# Learned estimates of DFT results

ML-r²SCAN+rVV10 with HSE06 band edges run on C2/m CuAl(10-1) on P42/mnm GeO2(100) (remark: this method failed a lab check) finished: electron barrier = -0.09 eV
ML-r²SCAN+rVV10 with HSE06 band edges run on TiSi2(010) [Cmcm]/Cu2ZnSiTe4(001) contact (remark: this method failed a lab check) finished: electron barrier = 0.30 eV
ML-r²SCAN+rVV10 with HSE06 band edges run on Ag(110)/Cu2ZnSiS4(010) contact (remark: this method failed a lab check) finished: electron barrier = 1.23 eV
ML-r²SCAN+rVV10 with HSE06 band edges run on Ca(100)/ZnWO4(010) contact (remark: this method failed a lab check) finished: electron barrier = 0.27 eV
ML-r²SCAN+rVV10 with HSE06 band edges run on LaB6(111)/SmSI(0001) contact (remark: this method failed a lab check; 4f levels left out) finished: electron barrier = 0.35 eV
ML-r²SCAN+rVV10 with HSE06 band edges run on Y5Si3(10-10)/InGaAs2(100) [zincblende (110)] contact (remark: this method failed a lab check) finished: electron barrier = 0.06 eV
ML-r²SCAN+rVV10 with HSE06 band edges run on Cmcm ZrSi2(010) on Cm ScAl3N4(010) [wurtzite (11-20)], fit 2 (remark: this method failed a lab check) finished: electron barrier = 1.87 eV
ML-r²SCAN+rVV10 with HSE06 band edges run on IrO2(110)/tetragonal BaTiO3(110) contact (remark: this method failed a lab check) finished: electron barrier = 1.00 eV
ML-r²SCAN+rVV10 with HSE06 band edges run on TmAu(110)/YAlO3(001) contact (remark: this method failed a lab check; 4f levels left out) finished: electron barrier = 2.83 eV
ML-r²SCAN+rVV10 with HSE06 band edges run on ScRh3(100)/BiAlO3(11-20) contact (remark: this method failed a lab check) finished: electron barrier = 0.95 eV
ML-r²SCAN+rVV10 with HSE06 band edges run on TbHg(110)/MgBr2(0001) contact (remark: this method failed a lab check; 4f levels left out) finished: electron barrier = 0.56 eV
ML-r²SCAN+rVV10 with HSE06 band edges run on Ni2Si(100)/LaSF(001) contact, coincidence cell 2 (remark: this method failed a lab check) finished: electron barrier = -0.07 eV
ML-r²SCAN+rVV10 with HSE06 band edges run on FeCo(110)/NaMgF3(001) contact (remark: this method failed a lab check) finished: electron barrier = 3.11 eV
ML-r²SCAN+rVV10 with HSE06 band edges run on Immm Ti3B4(001) on Imma Ca3GeO(001) (remark: this method failed a lab check) finished: electron barrier = 0.58 eV
ML-r²SCAN+rVV10 with HSE06 band edges run on P4/nmm ZrSiSe(001) on R-3 CaSnO3(01-12) (remark: this method failed a lab check) finished: electron barrier = 2.13 eV
ML-r²SCAN+rVV10 with HSE06 band edges run on ZrRu(100)/MgBe2N2(10-11) contact (remark: this method failed a lab check) finished: electron barrier = 3.24 eV
ML-r²SCAN+rVV10 with HSE06 band edges run on ScAl3(111)/NaBr(100) contact, coincidence cell 2 (remark: this method failed a lab check) finished: electron barrier = 1.94 eV
ML-r²SCAN+rVV10 with HSE06 band edges run on Fm-3m TbAs(100) on Fm-3m GeTe(100) (remark: this method failed a lab check; 4f levels left out) finished: electron barrier = 0.43 eV
ML-r²SCAN+rVV10 with HSE06 band edges run on Pd3S(001)/hexagonal BN(0001) contact (remark: this method failed a lab check) finished: electron barrier = 2.73 eV
ML-r²SCAN+rVV10 with HSE06 band edges run on Pd3B(001)/CaS(100) contact (remark: this method failed a lab check) finished: electron barrier = 1.20 eV
ML-r²SCAN+rVV10 with HSE06 band edges run on C2/m TaAs2(100) on Fm-3m HgF2(111) (remark: this method failed a lab check) finished: electron barrier = -0.25 eV
ML-r²SCAN+rVV10 with HSE06 band edges run on Cu(100)/Cu2O(111) contact (remark: this method failed a lab check) finished: electron barrier = 0.86 eV
ML-r²SCAN+rVV10 with HSE06 band edges run on hexagonal C(0001)/Pb2ZrTiO6(110) [perovskite (100)] contact (remark: this method failed a lab check) finished: electron barrier = 2.38 eV
ML-r²SCAN+rVV10 with HSE06 band edges run on Fe2B(101)/HgCdTe2(001) [zincblende (100)] contact (remark: this method failed a lab check) finished: electron barrier = -0.25 eV
ML-r²SCAN+rVV10 with HSE06 band edges run on NiAl(110)/ScTaO4(010) contact (remark: this method failed a lab check) finished: electron barrier = 1.33 eV
ML-r²SCAN+rVV10 with HSE06 band edges run on Mo(110)/cubic ZnS(100) contact, coincidence cell 2 (remark: this method failed a lab check) finished: electron barrier = 1.69 eV
ML-r²SCAN+rVV10 with HSE06 band edges run on ZrTe(10-10)/MgS(100) contact (remark: this method failed a lab check) finished: electron barrier = 2.64 eV
ML-r²SCAN+rVV10 with HSE06 band edges run on Ir(110)/KErS2(0001) contact (remark: this method failed a lab check; 4f levels left out) finished: electron barrier = 2.96 eV
ML-r²SCAN+rVV10 with HSE06 band edges run on Cr2AlC(0001)/MnF2(100) contact (remark: this method failed a lab check) finished: electron barrier = 2.46 eV
ML-r²SCAN+rVV10 with HSE06 band edges run on Hf5Si3(10-10)/CaCd2Sb2(0001) contact (remark: this method failed a lab check) finished: electron barrier = 0.28 eV
ML-r²SCAN+rVV10 with HSE06 band edges run on SrAg5(10-10)/K3AuO(110) contact (remark: this method failed a lab check) finished: electron barrier = 0.24 eV
ML-r²SCAN+rVV10 with HSE06 band edges run on Pd7Se4(110)/BaO2(001) contact (remark: this method failed a lab check) finished: electron barrier = 2.30 eV